Read every value below as a machine-learned estimate of what the stated method would give, not as a calculation or measurement. Some random noise has been added.

The ML-predicted HSE value of the binding energy (positive if they attract) (between neutral defects) for the hafnium vacancy next to calcium on the hafnium site ($\mathrm{V_{Hf}}$–$\mathrm{Ca_{Hf}}$) in monoclinic HZO (No. 7, an ordered alloy) is 0.30 eV.
For Sc on Zn's site next to Ta on Zn's site in ZnTe (F-43m), we find the ML-predicted HSE association energy for neutral pair from neutral constituents (energy released on pairing) to be 0.5 eV.
In ML-predicted HSE, the binding energy (neutral pair from neutral constituents, positive = bound) associated with a Te atom occupying an O lattice site next to a Si vacancy defect in quartz (SiO₂) (P3₂21, no. 154) is 7.30 eV.
Question: For Cr<sub>i</sub>–Al<sub>i</sub> in α-quartz germania (P3<sub>1</sub>21), what is the binding energy E<sub>b</sub> for neutral pair from neutral constituents (isolated defects minus complex) in ML-predicted HSE? Answer: 1.48 eV.
Checked the ML-predicted HSE pairing energy for neutral defects (positive = bound) for the (Br_N–H_N) defect complex in h-boron nitride (#194) and got 5.7 eV.
For Mn on C's site next to Sb on C's site in C (Fd-3m), the binding energy (positive if they attract) (between neutral defects) at the ML-predicted HSE level of theory is about 5.10 eV.
Going by ML-predicted HSE, the binding energy (positive if they attract) (between neutral defects) for the N_i–Bi_B complex in h-BN should be 2.06 eV.
Q: What is the ML-predicted HSE E_bind (neutral pair from neutral constituents, energy released on pairing) for a missing zinc atom complexed with cobalt in an interstitial position in monoclinic InGaZnO4 (P2/m, No. 10, an ordered alloy)? A: 6.2 eV.
Applied to the (La_Ca + Cᵢ) complex in CaF₂ (calcium difluoride) (Fm3̄m), ML-predicted HSE gives the association energy for neutral pair from neutral constituents (positive = bound) as about 4.7 eV.
Modelling Al on Si's site next to Ta on Si's site in 4H-SiC (P63mc) with ML-predicted HSE, one finds that the Eb for neutral pair from neutral constituents (> 0 is attractive) is 3.2 eV.
